Neural-network predictions for known or invented materials:

formula & symmetry & case & theory & remark & result \\
\hline
SrTiO$_{3}$(100) [Pm$\bar{3}$m] on top of AgGaTe$_{2}$(110) [I$\bar{4}$2d] & - & - & ML-r2SCAN+rVV10 & this method failed a lab check & work of separation W$_{sep}$ 0.53 J/m2 \\
amorphous SiO$_{2}$/HfO$_{2}$ stack with a layer of zirconium oxide at a cation areal density of 10.9×10¹⁴ cm⁻² & - & - & ML-r²SCAN & a learned potential made the glass; this method failed a lab check; the HfO2 is largely crystalline & gate threshold voltage shift -0.091 V \\
W$_{2}$B(211) [I4/mcm]/SrTe(100) [Fm$\bar{3}$m] & - & - & ML-r2SCAN+rVV10 with HSE06 band edges & this method failed a lab check & Schottky barrier Φ$_{n}$ 0.55 eV \\
TiInCu$_{3}$Pd & F$\bar{4}$3m & neutral Cu-site vacancy ($\mathrm{V_{Cu}}$), Cu-rich conditions & ML-r²SCAN & - & ΔE$_{f}$ 0.61 eV \\
amorphous silicon lead oxide (Pb/(Si+Pb) = 0.44) & - & - & ML-r²SCAN & a learned potential made the glass & ε(0) 10.8 \\
Ag(111) on BN(110) (zinc blende structure) & - & - & ML-r2SCAN+rVV10 with HSE06 band edges & - & Schottky barrier Φ$_{n}$ 2.07 eV \\
C13H13N5O & P-1 & - & ML-r2SCAN+rVV10 & - & estimated energy gap 2.91 eV \\
RbAg2SbSeS3 & Ama2 & - & ML-r2SCAN+rVV10 & - & estimated energy gap 0.97 eV \\
Sc$_{6}$PdP$_{2}$Se$_{3}$ & I4mm & - & ML-GGA-PBEsol & - & shear modulus μ 51 GPa \\
amorphous Zr81P11Nb8 & - & - & ML-r²SCAN & a learned potential made the glass & ΔE$_{f}$ -0.23 eV/atom \\
ScAl$_{4}$C$_{4}$ & P$\bar{3}$m1 & - & ML-r²SCAN & - & estimated energy gap 0.00 eV \\
PdTa$_{2}$ & P$\bar{3}$ & - & ML-r²SCAN & - & formation energy -0.19 eV/atom \\